Estimates, from a fitted model

Columns: ML-estimated thermal conductivity [W/(cm K)]; ML-estimated volume per atom [Å³]; ML-estimated indentation hardness [GPa]; ML-estimated bulk modulus [gigapascals]; ML-estimated formation energy [eV per atom]
Ti₁.₄₂Al₀.₅₈ (P4/mmm, #123): 0.094 16.8 5.4 107 -0.26
TiSnBi: 0.108 23 2.94 78 -0.32
TbBiO₃: 0.0143 15.3 5.3 91 -2.53
KO₀.₀₅S₁.₉₅Sb: 0.0104 28 0.73 18.0 -0.80
NiTe₃: 0.174 24 2.14 55 -0.19
Ho₃SbO₇: 0.0170 13.0 10.7 164 -3.30
TmCuSb: 0.082 21 3.64 77 -0.72
AgKI₂ (I4/mcm, #140): 0.00407 36 0.268 16.1 -0.99
Sm₂.₈₆Ba₀.₁₄Fe₅O₁₂: 0.0408 12.3 10.2 156 -2.54
Ba₀.₉₉₉P₀.₀₀₁F₂.₀₀₁: 0.065 19.9 1.20 57 -4.19
CuCdS₂: 0.0407 21 1.47 69 -0.48
CaFBaBiSe₃: 0.0072 27 1.56 40.4 -1.92
SiTe3Rh: 0.0223 26 2.36 41.5 -0.33
LiDy₀.₀₁Y₀.₉₉F₄: 0.056 12.0 2.59 81 -4.07
Al2HNF4: 0.064 9.6 5.9 72 -2.94
Pr2Ti2O7 (Fd-3m): 0.0186 12.4 10.2 183 -3.62
Ag₁₂Sb₄S₁₃: 0.00322 22 1.13 27.3 -0.21
NaInGe₄Te₄Se₂: 0.0056 27 1.34 30.9 -0.34
S₀.₁Te₀.₉: 0.0125 32 0.83 20.0 -0.01
ZnGeSb2: 0.074 28 4.04 57 -0.08
Nb5Sb3Ag: 0.078 19.4 5.7 140 -0.31
SnS₀.₀₉Se₀.₉₁: 0.0115 27 0.68 33.8 -0.45
InSiSe₃: 0.0132 25 2.03 36.7 -0.59
Mg0.88Zn0.12O: 0.092 9.4 9.2 160 -2.96